# Values estimated by a neural network for materials that may not exist

According to ML-r2SCAN+rVV10, tetragonal Rh4Pd3Sb8 (P-4m2, tetragonal) has a volume-normalised absorption cross-section of a small spherical particle in water over 400–700 nm of 15.2 μm²/μm³.